Neural-network predictions for materials that may not exist:

crystal; space group; case; functional; remark; result
orthorhombic YCuS2; Pnma; N-for-S substitution (N(S)), in the growth that favours it most; ML-r²SCAN with HSE06 band edges; further charges may be stable; ΔHf (EF = E_VBM + Eg/2) 1.9 eV
(0001) trigonal Nb3Mo6C8 surface; P-31m; -; an ML model of the study of adsorption in HSE06+D4 (starting from r²SCAN's structures); -; HSE06+D4 adsorption energy of nitrogen -0.7 eV
F-43m ZnS(100) on Fd-3m Ge(110), fit 2; -; -; ML-r²SCAN+rVV10 with HSE06 band edges; -; band offset VBM(ZnS) − VBM(Ge) -2.0 eV
CuPd(110)/beryllium aluminate (100) interface; -; -; ML-r²SCAN+rVV10; this method failed a lab check; interfacial work of separation 1.7 J/m^2
Fdd2 TiP2S6(100) on I-42m Cu2CdSnTe4(101); -; -; ML-r²SCAN+rVV10 with HSE06 band edges; -; band offset VBM(TiP2S6) − VBM(Cu2CdSnTe4) -1.7 eV
triclinic Y3As(PO4)4; P1; -; ML-DFT (r2SCAN); -; E_form -2.9 eV per atom
Pnma GeSe(100) on Pmc21 ScAlN2(010) [wurtzite (10-10)]; -; -; ML-r²SCAN+rVV10 with HSE06 band edges; -; band offset VBM(GeSe) − VBM(ScAlN2) 1.5 eV
SeAlHfTe4; Cmc21; -; ML-DFT (r2SCAN); -; shear elastic modulus 10 GPa
AgMg(110)/O-terminated PdCoO2(0001) interface; -; -; ML-r²SCAN+rVV10; this method failed a lab check; interfacial work of separation 3.2 J/m^2
amorphous Ta0.72Al0.22W0.06O2.31; -; -; ML-r²SCAN with HSE06's shift; "a learned potential made the glass; this method failed a lab check"; predicted Tauc gap 4.5 eV
Sc0.6Y0.4O1.5/silicon heterojunction; -; -; ML-r²SCAN with hybrid band edges; "a learned potential made the glass; this method failed a lab check"; electron injection barrier 1.7 eV
orthorhombic Mg2GaSbN4; Pmn21; Sb vacancy (V(Sb)); ML-DD-RSH-CAM; further charges may be stable; donor level (0/1+) above Ev 2.7 eV
monolayer PdSe2 on TaC(100); -; -; ML-r²SCAN+rVV10 with HSE06 band edges; this method failed a lab check; Ec − EF at the interface 0.8 eV
monoclinic Pt(AsO3)2; P21/c; O vacancy (V(O)); ML-DD-RSH-CAM; further charges may be stable; acceptor ionization energy (1−/0) 3.5 eV
amorphous SiO2/HfO2 with a mixed-oxide dipole layer (50% Be, 50% Nb); -; -; ML-DFT (r2SCAN); "a learned potential made the glass; this method failed a lab check; the HfO2 is largely crystalline"; change in threshold voltage -0.03 V
R-3m PtCoO2(11-20)/R-3m Bi4Te3(01-15) contact; -; -; ML-r²SCAN+rVV10 with HSE06 band edges; this method failed a lab check; Ec − EF at the interface 0.1 eV
TaPt3/β-Ga2O3(001) Schottky contact; -; -; ML-r²SCAN with HSE06 band edges; this method failed a lab check; Ec − EF at the interface 0.5 eV
BaAs2; Pc; Se on As's site, in the growth that favours it most; ML-r²SCAN+rVV10 with HSE06 band edges; further charges may be stable; ΔHf (EF = E_VBM + Eg/2) 1.6 eV
amorphous Si42Ta41Ge17 oxide; -; -; ML-r²SCAN+rVV10; a learned potential made the glass; mass density ρm 4.7 g/cc
amorphous Ta53In30Ni17 oxide; -; -; ML-r²SCAN+rVV10; a learned potential made the glass; E_form -2.6 eV per atom
(021) orthorhombic Ba2Rh2Cu surface; Cmce; -; ML-DFT (r2SCAN); -; surface energy 0.6 J/m^2
amorphous Mg0.4Se0.33Ag0.16Te0.11; -; -; ML-r²SCAN+rVV10; a learned potential made the glass; mass density ρm 4.7 g/cc
GaAs0.6875P0.3125/Hg0.125Mg0.875S interface, strained to GaAs (001); -; -; ML-HSE06+SOC; this method failed a lab check; band offset VBM(GaAs0.6875P0.3125) − VBM(Hg0.125Mg0.875S) 2.0 eV
amorphous Ti0.43Zr0.34Hf0.23Ox; -; -; ML-r²SCAN+rVV10; a learned potential made the glass; E_form -3.5 eV per atom